Learned estimates of DFT results for real and hypothetical materials (not calculations):

According to ML-r2SCAN+U and HSE06, CrAsO4 in Pnma has a high-frequency dielectric constant of 3.8.